Surrogate-model predictions (not calculations).

crystal, space group, case, theory, remark, ionization potential [eV]
Pd3K2Se4, No. 70, "(001) face, from the bulk band edges", ML-HSE06, -, 4.32
Tc(SO4)2, C2/c, "(010) surface, from the bulk band edges", ML-HSE06, -, 9.37
K2PdRh2O6, C2/m, "(601) surface, from the bulk band edges", ML-r2SCAN, -, 4.05
MnY2Se4, No. 12, "(101) face, from the bulk band edges", ML-r²SCAN+rVV10, -, 5.31
KPrSe2O8, No. 2, "(01-1) face, from the bulk band edges", ML-r2SCAN, 4f levels left out, 8.07
Ga3RbFr4S8, No. 157, "(21-30) face, from the bulk band edges", ML-r²SCAN+rVV10, -, 4.36
YGe3N5, No. 14, "(001) face, from the bulk band edges", ML-r2SCAN, -, 5.51
Y2OSeF2, P63/m, "(21-30) surface, from the bulk band edges", ML-r2SCAN, -, 5.64
FeSc2VO6, P1, "(110) surface, from the bulk band edges", ML-r²SCAN+U, -, 4.47
SrZrO3 (SZO), No. 221, "(110) face, from the bulk band edges", ML-HSE06, -, 6.93
KLi2O3H3, No. 11, "(100) face, from the bulk band edges", ML-HSE06, -, 5.57
SmSeO3Cl, No. 62, "(001) face, from the bulk band edges", ML-r2SCAN, 4f levels left out, 7.71